crystal & space group & system & theory & lattice contribution to thermal conductivity in the isotopically pure limit [W/mK] \\
\hline
V$_{2}$Pu$_{4}$Cs$_{3}$IO$_{10}$ & P-1 & at a temperature of 300 K & ML-r2SCAN+U & 1.63 \\